Properties predicted by machine learning for materials that may not exist.

With ML-r2SCAN, quasi-harmonic to first order, we obtain for MgO$_6$PtTa (P4$_2$nm, #102) an α$_V$/3 at 300 K (r2SCAN) of 4.9 ppm/K.

With ML-r2SCAN with HSE06 band edges, we obtain for the point defect $\mathrm{V_{S}}$ in Cu$_2$MgS$_2$Se$_2$Si (Fmm2, #42) (remark: further charges may be stable) a (0/1-) charge transition level above the VBM of 1.86 eV.

With ML-DFT (r2SCAN), we obtain for C$_{24}$H$_{26}$N$_4$O$_4$ (P$\bar{1}$, #2) (temperature: 300) an isotopically pure average lattice thermal conductivity at 300 K (r2SCAN, BTE) of 1.72 W/(m·K).

With ML-r2SCAN+rVV10, we obtain for AgCd$_7$GdS$_8$Se$_8$Zn$_7$ (Cm, #8) a bulk elastic modulus of 62 GPa.